Estimated by a model fitted to DFT

CdTe (F-43m), Zr interstitial, q = +2, zinc-blende / ML-predicted HSE06 / energy barrier for diffusion (excluding formation) 1.31 eV
β-Ga2O3, 0 state of He interstitial / surrogate r2SCAN / long-range migration barrier 0.58 eV
bcc Mo, vacancy-mediated As_Mo (V_Mo partner) / ML-estimated r2SCAN / migration energy 1.56 eV
rutile SnO2, Pd interstitial in the +4 charge state / estimated r2SCAN / migration barrier 1.38 eV
NiSi (Pnma), Ge hopping via vacancies, orthorhombic, on Ni's site, paired with a vacancy of Ni / ML-predicted r2SCAN / long-range migration barrier 2.39 eV
GaAs (F-43m), C_As bound to a nearest-neighbour As vacancy [0], zinc-blende / surrogate HSE06 / kinetic barrier to long-range diffusion 2.65 eV
HfO2 (Pca21), B migration by the interstitial mechanism, polar orthorhombic, charge +1 / estimated r2SCAN / activation energy for migration 1.04 eV
ZrO2 (P42/nmc), Si_Zr-V_Zr pair carrying total charge -4, tetragonal / ML-estimated HSE06 / diffusion barrier 3.45 eV